At the ML-r2SCAN+rVV10 level, Ba6Zn2Ag4Ge14Te17S21 in #15 shows an isotropic average of the lattice thermal conductivity tensor at 300 K without isotopic disorder (phonon Boltzmann equation, r2SCAN meta-GGA) of 0.40 W m⁻¹ K⁻¹.
According to ML-r²SCAN, the scandium indium bismuth oxide ScInBi2O8 in #65 (at T = 300 K) has an isotopically pure lattice thermal conductivity of 14.0 W m⁻¹ K⁻¹.
According to ML-r2SCAN+rVV10, Na2Y4SnSe2S6 in Cm has an isotropic average of the lattice thermal conductivity tensor at 300 K without isotopic disorder (phonon Boltzmann equation, r2SCAN meta-GGA) of 1.97 W m⁻¹ K⁻¹.
At the ML-r2SCAN+rVV10 level, the yttrium copper telluride Y7Cu3Te12 in #1 shows an isotropic average of the lattice thermal conductivity tensor at 300 K without isotopic disorder (phonon Boltzmann equation, r2SCAN meta-GGA) of 1.62 W m⁻¹ K⁻¹.
According to ML-r2SCAN+rVV10, CaTe in Fm-3m (temperature: 300) has an isotropic average of the lattice thermal conductivity tensor at 300 K without isotopic disorder (phonon Boltzmann equation, r2SCAN meta-GGA) of 13.2 W m⁻¹ K⁻¹.
At the ML-r2SCAN+rVV10 level, the lithium cerium selenide Li2CeSe3 in #12 shows an isotropic average of the lattice thermal conductivity tensor at 300 K without isotopic disorder (phonon Boltzmann equation, r2SCAN meta-GGA) of 1.42 W m⁻¹ K⁻¹.
According to ML-r²SCAN, gallium antimonate in #13 has an isotropic average of the lattice thermal conductivity tensor at 300 K without isotopic disorder (phonon Boltzmann equation, r2SCAN meta-GGA) of 17.5 W m⁻¹ K⁻¹.
At the ML-r²SCAN level, Cu2LaSbSe4 in #14 (at T = 300 K) shows an isotopically pure lattice thermal conductivity of 0.74 W m⁻¹ K⁻¹.
According to ML-r2SCAN+U, the iron chromium vanadium oxide Fe2CrVO6 in #146 (at T = 300 K) has an isotopically pure lattice thermal conductivity of 13.0 W m⁻¹ K⁻¹.
At the ML-r2SCAN+rVV10 level, the cobalt aluminum selenide CoAl2Se4 in #186 shows an isotropic average of the lattice thermal conductivity tensor at 300 K without isotopic disorder (phonon Boltzmann equation, r2SCAN meta-GGA) of 8.6 W m⁻¹ K⁻¹.
At the ML-r2SCAN+rVV10 level, the potassium sodium lithium antimonide KNaLi2Sb8 in #31 (temperature: 300) shows an isotropic average of the lattice thermal conductivity tensor at 300 K without isotopic disorder (phonon Boltzmann equation, r2SCAN meta-GGA) of 0.57 W m⁻¹ K⁻¹.
At the ML-r2SCAN+U level, FeAlO(SeO4) in #14 (at T = 300 K) shows an isotopically pure lattice thermal conductivity of 6.3 W m⁻¹ K⁻¹.